# Machine-learning estimates for known or invented materials (not simulated directly)

Task: estimate the ML-DFT (r2SCAN) result for Hf3Si on amorphous ZrO2 with 7 O/nm² between them (remark: a learned potential made the glass).
Answer: work of separation W_sep without relaxation 3.51 J/m²

Q: What does ML-DFT (r2SCAN) give for RuNb on an alumina substrate, interfacial oxygen 4.5 nm⁻² (remark: a learned potential made the glass)?
A: The work of separation W_sep without relaxation is 2.53 J/m².